{"compound": "Pd3Al2Sb", "space_group": "P4/mmm", "method": "ML-DFT-r2SCAN", "633 nm reflectance [%]": 64}
{"compound": "HoNb2Si2", "space_group": "I4/mmm", "method": "ML-DFT-r2SCAN", "633 nm reflectance [%]": 54}
{"compound": "CaSc2Zn2", "space_group": "Cmmm", "method": "ML-DFT-r2SCAN", "633 nm reflectance [%]": 56}
{"compound": "SrKAl2", "space_group": "Cmcm", "method": "ML-DFT-r2SCAN", "633 nm reflectance [%]": 48}